Calculated results with some random noise added

compound, case, functional, remark, result
monoclinic gallia, O–S complex (O_{i}–S_{O}), approximate hybrid DFT (HSE06), -, association energy for neutral defects (positive = bound) 1.12 eV
rhombohedral lanthanum aluminum oxide, H–Mg complex (H_{i}–Mg_{Al}), approximate hybrid DFT (HSE06), -, association energy for (Mg_{Al}–H_{i})′′ formed from Mg_{Al}′ + H_{i}′ (positive = bound) 0.07 eV
cubic gallium(III) arsenide, Zn–Te complex (Zn_{Ga}–Te_{As}), approximate hybrid DFT (HSE06), -, association energy for (Te_{As}–Zn_{Ga})^{×} formed from Te_{As}^{•} + Zn_{Ga}′ (positive = bound) 0.09 eV
monoclinic hafnium dioxide, F–Y complex (F_{i}–Y_{Hf}), approximate hybrid DFT (HSE06), Y_Hf–F_i can rearrange into a lower defect; F_i can rearrange into a lower defect, association energy for (Y_{Hf}–F_{i})′′ formed from Y_{Hf}′ + F_{i}′ (positive = bound) 0.07 eV